Estimates, from a fitted model

# ML-estimated Poisson coefficient of RuSb3: 0.27
# ML-estimated band gap of BiErTe2O9: 3.2 eV
# ML-estimated heat of formation of ErHO3: -2.31 eV per atom
# ML-estimated band gap of GaAg1.75P0.1725As5.5775Se11: 1.6 eV